Neural-network predictions (not calculations)

(SiO2)0.837(Y2O3)0.087(Al2O3)0.076 glass by ML-r2SCAN+rVV10 (remark: a learned potential made the glass) => bond length (mean) 1.787 Å
glassy Fe63Ti16La10B11 (at.%) by ML-r2SCAN meta-GGA (remark: a learned potential made the glass) => bond length (mean) 2.703 Å
(SiO2)0.895(Ga2O3)0.105 glass by ML-r2SCAN+rVV10 (remark: a learned potential made the glass) => bond length (mean) 1.656 Å
In2O3–SnO2–Ga2O3 glass (69.6 mol% In2O3, 26.1 mol% SnO2, 4.3 mol% Ga2O3) by ML-r2SCAN+rVV10 (remark: a learned potential made the glass) => bond length (mean) 2.135 Å